Learned estimates of DFT results

[ML-r2SCAN+rVV10] KPbYBr6 (P-31c, trigonal): m_e* in the ab plane = 4.0 m_0
[ML-r2SCAN] Na6RbF12 (R-3, rhombohedral): m_e* in the ab plane = 12.1 m_0
[ML-r2SCAN+rVV10] La3AgGeSe7 (P63, hexagonal): m_e* in the ab plane = 1.20 m_0
[ML-r2SCAN] Lu2AlGaRh2O9 (R3c, rhombohedral): m_e* in the ab plane = 2.06 m_0
[ML-r2SCAN+rVV10] PbSnGe2Te4 (R3m, rhombohedral): m_e* in the ab plane = 0.223 m_0
[ML-r2SCAN] Cu2CrSiS4 (I-42m, tetragonal): m_e* in the ab plane = 1.63 m_0
[ML-r2SCAN+rVV10] FrRbTe2 (P63/mmc, hexagonal): m_e* in the ab plane = 1.01 m_0
[ML-r2SCAN+rVV10] Ba3AsPSe6O2 (P-3m1, trigonal): m_e* in the ab plane = 0.267 m_0
[ML-r2SCAN+rVV10] RbAs3F18 (P-3, trigonal): m_e* in the ab plane = 5.2 m_0
[ML-r2SCAN] Ba21Sr3Te7WO48 (R3, rhombohedral): m_e* in the ab plane = 0.86 m_0
[ML-r2SCAN] ScAgMgF6 (P42nm, tetragonal): m_e* in the ab plane = 0.69 m_0
[ML-r2SCAN+rVV10] TbYSnCl2 (P3m1, trigonal): m_e* in the ab plane = 0.37 m_0
[ML-r2SCAN] SrBaSi2P4 (I-4, tetragonal): m_e* in the ab plane = 0.46 m_0
[ML-r2SCAN] BiYO3 (P-31m, trigonal): m_e* in the ab plane = 0.68 m_0
[ML-r2SCAN+rVV10] GeOBr (R-3m, rhombohedral): m_e* in the ab plane = 0.52 m_0
[ML-r2SCAN+rVV10] CdAl2GeAs4 (I-42m, tetragonal): m_e* in the ab plane = 0.171 m_0